Q: What does ML-HSE06+SOC give for the InAlP (81.25% In)/AlGaSb (68.75% Al) heterojunction on InP(001) (remark: this method failed a lab check)?
A: The conduction band offset Ec(Al₀.₆₈₇₅Ga₀.₃₁₂₅Sb) − Ec(In₀.₈₁₂₅Al₀.₁₈₇₅P) is 0.35 eV.